Predictions of a model fitted to DFT for known or invented materials (not calculations).

SrY₂Mg₃V₂CoO₁₁ (P2₁/c) by ML-r2SCAN+U -> d ln M/d ln V 0.19